Approximate values from a learned model for real and hypothetical materials (not first-principles results).

ML-DFT-r2SCAN predicts that Mg4ZnCd4Se9 (P3m1) (temperature: 300) has an isotopically pure average lattice thermal conductivity at 300 K (r2SCAN, BTE) of 5.8 W m-1 K-1.
ML-r²SCAN+rVV10 predicts that Tc3MoW2Se3S9 (P-6m2) (temperature: 300) has an isotopically pure average lattice thermal conductivity at 300 K (r2SCAN, BTE) of 77 W m-1 K-1.